# Machine-learning estimates for real and hypothetical materials (not calculations)

Si (111) contacted by IrSn₂, with Se segregation by ML-r2SCAN => interface energy 0.41 J/m²
(110) Ga₆RuZn₅ surface [Cmmm, no. 65] by ML-r2SCAN => work function 4.29 eV